Properties predicted by machine learning for real and hypothetical materials (not first-principles results):

crystal  functional  remark  result
amorphous Sr0.8Ti0.2O1.2 on Si  ML-r2SCAN with hybrid band edges  a learned potential made the glass; this method failed a lab check  CBO (Sr0.8Ti0.2O1.2 relative to Si) 1.21 eV
amorphous Zr0.6Al0.4O1.8/single-layer MoSe2 gate stack  ML-r2SCAN with hybrid band edges  a learned potential made the glass; this method failed a lab check  CBO (Zr0.6Al0.4O1.8 relative to MoSe2) 1.63 eV
amorphous TiO2/Si3Ge gate stack  ML-r2SCAN with hybrid band edges  a learned potential made the glass; this method failed a lab check  CBO (TiO2 relative to Si3Ge) 0.26 eV
amorphous Al0.9Si0.1S1.33N0.15/4H-SiC gate stack  ML-r2SCAN with hybrid band edges  a learned potential made the glass; this method failed a lab check  CBO (Al0.9Si0.1S1.33N0.15 relative to 4H-SiC) 1.01 eV
amorphous Hf0.6La0.4O1.8/4H-SiC gate stack  ML-r2SCAN with hybrid band edges  a learned potential made the glass; this method failed a lab check  CBO (Hf0.6La0.4O1.8 relative to 4H-SiC) 0.61 eV
amorphous Al0.6Zr0.4N1.13/4H-SiC gate stack  ML-r2SCAN with hybrid band edges  a learned potential made the glass; this method failed a lab check  CBO (Al0.6Zr0.4N1.13 relative to 4H-SiC) -0.23 eV
amorphous Zn0.6Ti0.4O1.4 on GaN  ML-r2SCAN with hybrid band edges  a learned potential made the glass; this method failed a lab check  CBO (Zn0.6Ti0.4O1.4 relative to GaN) 0.93 eV
amorphous Sc0.7Sn0.3O2/InSb gate stack  ML-r2SCAN with hybrid band edges  a learned potential made the glass; this method failed a lab check  CBO (Sc0.7Sn0.3O2 relative to InSb) 2.20 eV
amorphous Al0.7P0.3O1.54N0.17/4H-SiC gate stack  ML-r2SCAN with hybrid band edges  a learned potential made the glass; this method failed a lab check  CBO (Al0.7P0.3O1.54N0.17 relative to 4H-SiC) 1.91 eV
amorphous Tb0.8Si0.2O1.6/4H-SiC gate stack  ML-r2SCAN with hybrid band edges  a learned potential made the glass; this method failed a lab check; 4f levels left out  CBO (Tb0.8Si0.2O1.6 relative to 4H-SiC) 0.65 eV
amorphous Ti0.6Ga0.4O1.8/Si gate stack  ML-r2SCAN with hybrid band edges  a learned potential made the glass; this method failed a lab check  CBO (Ti0.6Ga0.4O1.8 relative to Si) 0.32 eV
amorphous Ga2Sn2O7/4H-SiC gate stack  ML-r2SCAN with hybrid band edges  a learned potential made the glass; this method failed a lab check  CBO (Ga2Sn2O7 relative to 4H-SiC) -1.77 eV
amorphous Tm0.7Nb0.3O1.8/single-layer MoS2 gate stack  ML-r2SCAN with hybrid band edges  a learned potential made the glass; this method failed a lab check; 4f levels left out  CBO (Tm0.7Nb0.3O1.8 relative to MoS2) 2.28 eV
amorphous SrO/GaAs gate stack  ML-r2SCAN with hybrid band edges  a learned potential made the glass; this method failed a lab check  CBO (SrO relative to GaAs) 1.05 eV
amorphous BaSiO3/single-layer MoS2 gate stack  ML-r2SCAN with hybrid band edges  a learned potential made the glass; this method failed a lab check  CBO (BaSiO3 relative to MoS2) 3.55 eV
amorphous Ba0.6Hf0.4O1.4/4H-SiC gate stack  ML-r2SCAN with hybrid band edges  a learned potential made the glass; this method failed a lab check  CBO (Ba0.6Hf0.4O1.4 relative to 4H-SiC) 0.16 eV